Surrogate-model predictions for possibly hypothetical materials

crystal; space group; system; method; ionization energy [eV]
LaBi3O6 (lanthanum bismuth oxide); C2; (10-1) surface; ML-r2SCAN+rVV10; 4.90